NiPd2Pt5 [Fmmm] by ML-r²SCAN => single-crystal elastic constant C33 323 GPa
SrAuAl2Ge [I4mm] by ML-r²SCAN => single-crystal elastic constant C33 133 GPa